crystal; theory; remark; result
Zn0.9375Mg0.0625S/AlAs on GaAs0.375P0.625(001); ML-HSE06+SOC; this method failed a lab check; barrier height for holes going from Zn0.9375Mg0.0625S to AlAs -1.3 eV
In0.625Al0.1875Ga0.1875As/Al0.9375Ga0.0625P heterostructure, (001) orientation, at the in-plane lattice constant of InP; ML-HSE06+SOC; this method failed a lab check; barrier height for holes going from In0.625Al0.1875Ga0.1875As to Al0.9375Ga0.0625P 0.5 eV
Si0.5Ge0.5/Ge heterostructure, (001) orientation, at the in-plane lattice constant of Sn; ML-HSE06+SOC; this method failed a lab check; barrier height for holes going from Si0.5Ge0.5 to Ge -0.2 eV
In0.1875Al0.8125N/AlN heterostructure, (0001) orientation, at the in-plane lattice constant of Al0.875Ga0.125N; ML-HSE06+SOC; this method failed a lab check; barrier height for holes going from In0.1875Al0.8125N to AlN 0.5 eV
In0.375Ga0.625As0.375Sb0.625/InAs0.0625P0.9375 on GaSb(001); ML-HSE06+SOC; this method failed a lab check; barrier height for holes going from In0.375Ga0.625As0.375Sb0.625 to InAs0.0625P0.9375 0.6 eV
AlP/In0.6875Al0.3125As on In0.25Ga0.75As(001); ML-HSE06+SOC; this method failed a lab check; barrier height for holes going from AlP to In0.6875Al0.3125As -0.7 eV
In0.5625Ga0.4375P0.9375Sb0.0625/GaAs0.875Sb0.125 heterostructure, (001) orientation, at the in-plane lattice constant of GaAs; ML-HSE06+SOC; this method failed a lab check; barrier height for holes going from In0.5625Ga0.4375P0.9375Sb0.0625 to GaAs0.875Sb0.125 -0.4 eV
GaP/GaAs0.25P0.5Sb0.25 heterostructure, (001) orientation, at the in-plane lattice constant of Si0.3125Ge0.6875; ML-HSE06+SOC; this method failed a lab check; barrier height for holes going from GaP to GaAs0.25P0.5Sb0.25 -0.5 eV
In0.75Al0.1875Ga0.0625As/In0.9375Ga0.0625As heterostructure, (001) orientation, at the in-plane lattice constant of InP; ML-HSE06+SOC; this method failed a lab check; barrier height for holes going from In0.75Al0.1875Ga0.0625As to In0.9375Ga0.0625As -0.2 eV
InP/In0.3125Al0.6875As0.9375Sb0.0625 on GaP(110); ML-HSE06+SOC; this method failed a lab check; barrier height for holes going from InP to In0.3125Al0.6875As0.9375Sb0.0625 -0.2 eV
In0.1875Ga0.8125Sb/In0.0625Al0.9375As0.0625P0.1875Sb0.75 heterostructure, (001) orientation, at the in-plane lattice constant of InP; ML-HSE06+SOC; this method failed a lab check; barrier height for holes going from In0.1875Ga0.8125Sb to In0.0625Al0.9375As0.0625P0.1875Sb0.75 0.7 eV
Hg0.375Zn0.625S/AlAs heterostructure, (001) orientation, at the in-plane lattice constant of Hg0.1875Cd0.8125S; ML-HSE06+SOC; this method failed a lab check; barrier height for holes going from Hg0.375Zn0.625S to AlAs -0.6 eV
InP/AlAs heterostructure, (001) orientation, at the in-plane lattice constant of InAs; ML-HSE06+SOC; this method failed a lab check; barrier height for holes going from InP to AlAs -0.1 eV
Al0.1875Ga0.8125As/Al0.4375Ga0.5625As heterostructure, (001) orientation, at the in-plane lattice constant of GaAs; ML-HSE06+SOC; this method failed a lab check; barrier height for holes going from Al0.1875Ga0.8125As to Al0.4375Ga0.5625As 0.1 eV
In0.3125Ga0.6875As/Ge heterostructure, (001) orientation, at the in-plane lattice constant of GaAs0.1875Sb0.8125; ML-HSE06+SOC; this method failed a lab check; barrier height for holes going from In0.3125Ga0.6875As to Ge -0.5 eV
Al0.25Ga0.75Sb/AlAs0.1875Sb0.8125 heterostructure, (110) orientation, at the in-plane lattice constant of GaSb; ML-HSE06+SOC; this method failed a lab check; barrier height for holes going from Al0.25Ga0.75Sb to AlAs0.1875Sb0.8125 0.4 eV
Hg0.3125Zn0.6875S0.1875Se0.8125/MgS heterostructure, (110) orientation, at the in-plane lattice constant of InP; ML-HSE06+SOC; this method failed a lab check; barrier height for holes going from Hg0.3125Zn0.6875S0.1875Se0.8125 to MgS 1.5 eV
Ge0.90625Sn0.09375/InAs0.6875P0.3125 heterostructure, (001) orientation, at the in-plane lattice constant of GaSb; ML-HSE06+SOC; this method failed a lab check; barrier height for holes going from Ge0.90625Sn0.09375 to InAs0.6875P0.3125 0.8 eV
AlAs/In0.5Al0.5As0.25P0.75 heterostructure, (110) orientation, at the in-plane lattice constant of Si0.125Ge0.875; ML-HSE06+SOC; this method failed a lab check; barrier height for holes going from AlAs to In0.5Al0.5As0.25P0.75 0.0 eV
In0.375Ga0.625As/In0.125Ga0.875P0.875Sb0.125 on InP(001); ML-HSE06+SOC; this method failed a lab check; barrier height for holes going from In0.375Ga0.625As to In0.125Ga0.875P0.875Sb0.125 0.0 eV
InAs0.875Sb0.125/In0.8125Ga0.1875As on In0.125Al0.875Sb(110); ML-HSE06+SOC; this method failed a lab check; barrier height for holes going from InAs0.875Sb0.125 to In0.8125Ga0.1875As 0.0 eV
ZnSe/AlAs on GaAs(001); ML-HSE06+SOC; this method failed a lab check; barrier height for holes going from ZnSe to AlAs -0.5 eV
Si0.6875Ge0.3125/Si0.875Ge0.0625Sn0.0625 heterostructure, (001) orientation, at the in-plane lattice constant of Si; ML-HSE06+SOC; this method failed a lab check; barrier height for holes going from Si0.6875Ge0.3125 to Si0.875Ge0.0625Sn0.0625 0.0 eV
In0.125Al0.1875Ga0.6875As0.5625P0.4375/In0.25Al0.75P heterostructure, (001) orientation, at the in-plane lattice constant of GaAs; ML-HSE06+SOC; this method failed a lab check; barrier height for holes going from In0.125Al0.1875Ga0.6875As0.5625P0.4375 to In0.25Al0.75P 0.6 eV
In0.125Ga0.875As0.9375P0.0625/Ge heterostructure, (001) orientation, at the in-plane lattice constant of GaAs; ML-HSE06+SOC; this method failed a lab check; barrier height for holes going from In0.125Ga0.875As0.9375P0.0625 to Ge -0.5 eV
In0.625Al0.375As0.75P0.25/In0.6875Ga0.3125P heterostructure, (001) orientation, at the in-plane lattice constant of InP; ML-HSE06+SOC; this method failed a lab check; barrier height for holes going from In0.625Al0.375As0.75P0.25 to In0.6875Ga0.3125P 0.0 eV
AlP0.375Sb0.625/AlAs0.3125Sb0.6875 heterostructure, (001) orientation, at the in-plane lattice constant of InP; ML-HSE06+SOC; this method failed a lab check; barrier height for holes going from AlP0.375Sb0.625 to AlAs0.3125Sb0.6875 -0.2 eV
In0.6875Ga0.3125P/AlAs0.5625P0.4375 heterostructure, (110) orientation, at the in-plane lattice constant of GaAs; ML-HSE06+SOC; this method failed a lab check; barrier height for holes going from In0.6875Ga0.3125P to AlAs0.5625P0.4375 0.3 eV
In0.375Ga0.625As/CdTe on GaSb(001); ML-HSE06+SOC; this method failed a lab check; barrier height for holes going from In0.375Ga0.625As to CdTe 0.1 eV
In0.5625Al0.4375As/Al0.6875Ga0.3125Sb heterostructure, (001) orientation, at the in-plane lattice constant of InP; ML-HSE06+SOC; this method failed a lab check; barrier height for holes going from In0.5625Al0.4375As to Al0.6875Ga0.3125Sb -0.8 eV
InAs0.75P0.25/In0.5625Al0.4375Sb heterostructure, (001) orientation, at the in-plane lattice constant of InP0.75Sb0.25; ML-HSE06+SOC; this method failed a lab check; barrier height for holes going from InAs0.75P0.25 to In0.5625Al0.4375Sb -0.8 eV
GaP0.875Sb0.125/Si0.875Ge0.125 heterostructure, (001) orientation, at the in-plane lattice constant of AlAs0.25P0.75; ML-HSE06+SOC; this method failed a lab check; barrier height for holes going from GaP0.875Sb0.125 to Si0.875Ge0.125 0.0 eV